According to ML-r2SCAN, Ca<sub>2</sub>Co<sub>2</sub>Ni<sub>15</sub> [No. 166] has a plasma frequency of 3.60 eV.
According to ML-r²SCAN with HSE06 band edges, Va<sub>Cu</sub> in CuScO<sub>2</sub> [No. 166] (remark: further charges may be stable) has a transition level above valence band (0/-1) of 0.20 eV.
According to ML-r²SCAN with HSE06 band edges, As vacancy in SrBeZnAs2 [P-62c] (in the growth that favours it most) (remark: further charges may be stable) has a formation energy with Fermi level in mid gap of 2.05 eV.
According to ML-RPBE, the (130) surface of Sc3AlC [Cmcm] has an adsorption energy of Cl by RPBE of -2.77 eV.
According to ML-PBEsol, CaPt<sub>5</sub>Si<sub>3</sub> [No. 62] has a predicted band gap of 0.00 eV.
At the ML model of a dielectric-dependent hybrid+SOC level, the β-In<sub>0.25</sub>Ga<sub>1.75</sub>O<sub>3</sub>–β-Al<sub>1.25</sub>In<sub>0.5</sub>Ga<sub>0.25</sub>O<sub>3</sub> heterointerface, (001) orientation, at the in-plane lattice constant of β-Al<sub>0.5</sub>In<sub>0.5</sub>GaO<sub>3</sub> (remark: this method failed a lab check) shows a hole barrier from the first layer into the second of 0.19 eV.
At the ML-r2SCAN level, the (001) face of Nb<sub>4</sub>SnIn<sub>4</sub> [No. 140] shows a surface energy of 1.15 J/m2.
According to ML-r2SCAN, the amorphous HfO<sub>2</sub>/La<sub>3</sub>Ta interface, with 2 O/nm² at the interface (remark: a learned potential made the glass; this method failed a lab check) has an effective work function of 3.29 eV.
At the ML model of a learned potential level, amorphous Si51Y49 oxide shows a density of 3.81 g/cm³.
According to an ML model of a dielectric-dependent hybrid+SOC, the β-Al<sub>1.5</sub>Ga<sub>0.5</sub>O<sub>3</sub>–β-Al<sub>0.5</sub>In<sub>0.5</sub>GaO<sub>3</sub> heterointerface, (−201) orientation, at the in-plane lattice constant of β-Al<sub>0.5</sub>In<sub>0.25</sub>Ga<sub>1.25</sub>O<sub>3</sub> (remark: this method failed a lab check) has a hole barrier from the first layer into the second of -0.72 eV.
At the ML-r2SCAN level, Er<sub>4</sub>Fe<sub>10</sub>Ni<sub>7</sub>Sn [No. 72] (remark: 4f levels left out) shows a predicted band gap of 0.00 eV.
At the ML-r2SCAN level, Ti<sub>3</sub>Ru<sub>4</sub>Ga [No. 162] shows an energy of formation of -0.75 eV/atom.
According to ML-r²SCAN+rVV10, CsAuBr₆ [P1̄] has a mean electron mass of 1.44 m_e.
At the ML-r2SCAN level, the (110) face of RuPdAs<sub>6</sub> [No. 201] shows an adsorption energy of HCOO by r2SCAN of -1.45 eV.
According to ML-HSE06, AgSbF6 [R-3m] has an electronic permittivity of 2.14.
At the ML-r2SCAN level, CaAu<sub>12</sub>Pt<sub>6</sub> [No. 148] shows a plasma frequency of 4.07 eV.
At the ML-DD-RSH-CAM level, Si<sub>P</sub> in GaP [No. 216] (remark: further charges may be stable) shows a transition level above valence band (0/-1) of 0.25 eV.
According to ML-r2SCAN, the (10-11) surface of Rb4Pb10S [R3] has a surface energy of 0.21 J/m2.
According to an ML model of a dielectric-dependent hybrid+SOC, PbTiO3/NaNbO3 on LSAT(001) (remark: this method failed a lab check) has an electron barrier from the first layer into the second of -0.21 eV.
According to ML-r2SCAN, Zr3Co on GaP(110) has an interface energy of -0.94 J/m².
According to ML-r2SCAN, the (100) face of Sc<sub>3</sub>CaAl<sub>2</sub> [No. 123] has a work function of 3.18 eV.
According to ML-r2SCAN, Ta<sub>14</sub>WSn [No. 87] has an energy of formation of 0.00 eV/atom.
At the ML-HSE06 level, Si<sub>Al</sub> in CuZn<sub>2</sub>AlTe<sub>4</sub> [No. 121] (remark: further charges may be stable) shows a transition level above valence band (+1/0) of 1.43 eV.
At the ML-r2SCAN level, RbCe<sub>2</sub>(PO<sub>4</sub>)<sub>3</sub> [No. 167] shows an energy of formation of -2.92 eV/atom.